Machine-learning estimates for known or invented materials (not simulated directly):

crystal & space group & theory & static dielectric constant κ \\
\hline
monoclinic Ru$_7$Ni$_8$In$_2$Ta$_7$O$_{47}$ & C2/c & ML-r²SCAN and HSE06 & 25.6 \\
orthorhombic Ga$_2$Cs$_2$As$_2$O$_7$ & Imm2 & ML-r²SCAN & 7.3 \\
orthorhombic Mn$_2$Sr$_2$O$_4$S & Pnma & ML-r²SCAN and HSE06 & 11.6 \\
monoclinic FeCoP$_4$O$_{12}$ & C2/c & ML-r²SCAN+U and HSE06 & 5.90 \\
monoclinic neodymium tantalate (NdTaO$_4$) & C2/m & ML-r²SCAN & 17.0 \\
rhombohedral ZrSc$_3$K$_3$S$_8$ & R$\bar{3}$m & ML-r²SCAN & 15.2 \\
tetragonal Ag$_3$NiZn$_2$Ge$_2$S$_8$ & I$\bar{4}$2m & ML-r²SCANh & 9.1 \\
monoclinic ordered CaSiAs$_{0.5}$P$_{1.5}$ & C2 & ML-r²SCAN & 16.6 \\
rhombohedral Bi$_2$SeS$_2$ & R3m & ML-r²SCAN+rVV10 & 57.5 \\
rhombohedral Li$_2$Ge$_2$Te$_3$ & R$\bar{3}$m & ML-r²SCAN+rVV10 & 181 \\
triclinic Sn$_3$TiHf$_4$O$_{16}$ & P1 & ML-r²SCANh & 20.4 \\
monoclinic lanthanum(III) tungstate (La$_2$W$_3$O$_{12}$) & C2/c & ML-r²SCAN & 11.1 \\
orthorhombic NdAuCs$_2$S$_4$ & Fddd & ML-r²SCAN and r²SCAN+rVV10 & 10.3 \\
monoclinic Be$_2$RbP$_3$O$_{10}$ & C2/c & ML-r²SCAN & 5.17 \\
rhombohedral Ga$_4$GeS$_7$ & R3 & ML-r²SCANh & 11.8 \\
monoclinic Fe$_2$RhO$_6$B & Pm & ML-r²SCAN+U and HSE06 & 13.0 \\